- Be3Ag4HgSe6 (space group P-1): ML-r2SCAN+rVV10 heat of formation -0.42 eV atom⁻¹
- MnNi6Ir (space group P4/mmm): ML-r2SCAN meta-GGA heat of formation -0.08 eV atom⁻¹
- K2ZrSb2S6 (space group C2/m): ML-r2SCAN+rVV10 heat of formation -1.11 eV atom⁻¹
- La3Rh2Ir7 (space group R-3m): ML-r2SCAN meta-GGA heat of formation -0.62 eV atom⁻¹
- La3Mg3ScN6 (space group I-4c2): ML-r2SCAN meta-GGA heat of formation -1.28 eV atom⁻¹
- La2Zn9Ga2B3N13 (space group P63/m): ML-r2SCAN meta-GGA heat of formation -0.57 eV atom⁻¹
- Ag2AuSb (space group P4/mmm): ML-r2SCAN meta-GGA heat of formation 0.08 eV atom⁻¹
- CrI2Cl (space group P2_1/m): ML-r2SCAN+U+rVV10 heat of formation -0.83 eV atom⁻¹
- Pd2ZnBi (space group P-421m): ML-r2SCAN meta-GGA heat of formation -0.31 eV atom⁻¹
- Er2PdAu2Cl11 (space group C2): ML-r2SCAN meta-GGA heat of formation -1.53 eV atom⁻¹
- Ta14Al7Te45Rh (space group P-4m2): ML-r2SCAN meta-GGA heat of formation -0.42 eV atom⁻¹
- La2AsO (space group P-62m): ML-r2SCAN+rVV10 heat of formation -2.41 eV atom⁻¹